Pb3Sc on amorphous Al2O3 with 7 O/nm² between them / ML-DFT-r2SCAN (remark: a learned potential made the glass) / unrelaxed work of separation: 3.1 J/m^2
CrRh/a-Al2O3 gate stack / ML-DFT-r2SCAN (remark: a learned potential made the glass) / unrelaxed work of separation: 1.8 J/m^2
NbPt/a-SiO2 gate stack / ML-DFT-r2SCAN (remark: a learned potential made the glass) / unrelaxed work of separation: 1.3 J/m^2
AgW/a-SiO2 gate stack / ML-DFT-r2SCAN (remark: a learned potential made the glass) / unrelaxed work of separation: 0.4 J/m^2
Zr3Pd/a-Al2O3 gate stack / ML-DFT-r2SCAN (remark: a learned potential made the glass) / unrelaxed work of separation: 3.3 J/m^2
crystalline ZrWC2/a-ZrO2 gate stack / ML-DFT-r2SCAN (remark: a learned potential made the glass) / unrelaxed work of separation: 2.0 J/m^2
Zr3W/a-Al2O3 gate stack / ML-DFT-r2SCAN (remark: a learned potential made the glass) / unrelaxed work of separation: 3.6 J/m^2
GaZn/a-Al2O3 gate stack / ML-DFT-r2SCAN (remark: a learned potential made the glass) / unrelaxed work of separation: 0.7 J/m^2